| formula | symmetry | case | functional | remark | result |
|---|---|---|---|---|---|
| LiInCl3 | R3, #146 | - | ML-r2SCAN+rVV10 shifted to the HSE06 gap | - | optical birefringence at 589 nm 0.0211 |
| Pb13H15NO4 | P1, #1 | - | ML-r2SCAN+rVV10 shifted to the HSE06 gap | - | predicted offset of the absorption onset above the band gap 0.264 eV |
| Tb8Sb4Te4MoS5 | Pmmn, #59 | - | ML-r2SCAN+rVV10 | - | interband ε2 at 0.75 eV 6.2 |
| fluorite CaF2 (110) on a cubic BaSnO3 (110) substrate | - | - | ML-r2SCAN+rVV10 with HSE06 band edges | - | electron barrier from BaSnO3 into CaF2 4.28 eV |
| BeRh2Se4 | Fd-3m | - | ML-r²SCAN | - | mass per unit volume 6.66 g/cc |
| BaSn2Sb2Se6 | P-1, #2 | - | ML-r2SCAN+rVV10 | - | vl 2.69 km/s |
| Li2CdSnTe2S2 | Fmm2, #42 | zinc-on-cadmium substitution (Zn_Cd) | ML-r2SCAN+rVV10 with HSE06 band edges | further charges may be stable | E_CBM - E(0/−) 0.01 eV |
| Na2TlVCl6 | R3, #146 | - | ML-r2SCAN+U shifted to the HSE06 gap | - | direct absorption onset at α = 10 μm⁻¹ 3.99 eV |